# Values estimated by a neural network for real and hypothetical materials

| compound | symmetry | theory | plasma frequency [eV] |
|---|---|---|---|
| TiTaSnC | P-6m2 | ML-r2SCAN meta-GGA | 4.94 |
| TiVMoZn | P4mm | ML-r2SCAN meta-GGA | 3.57 |
| Ca5RuAu4 | P4mm | ML-r2SCAN meta-GGA | 4.32 |
| Mg2PdZn7 | P-4m2 | ML-r2SCAN meta-GGA | 6.82 |
| Ti2Pt8As | Immm | ML-r2SCAN meta-GGA | 2.84 |
| LaNi2Ge | R-3m | ML-r2SCAN meta-GGA | 4.93 |
| CaZn2AgSnPd | P3m1 | ML-r2SCAN meta-GGA | 5.59 |
| MgCuGa | Imma | ML-r2SCAN meta-GGA | 6.30 |
| Ti4Zn2IrPd15 | Cmme | ML-r2SCAN meta-GGA | 2.77 |
| ErMgTa2ZnAg9 | P4/mmm | ML-r2SCAN meta-GGA | 4.71 |
| TaNi6In5 | Cmmm | ML-r2SCAN meta-GGA | 3.73 |
| Ni2FeSe4 | Cm | ML-r2SCAN meta-GGA | 2.48 |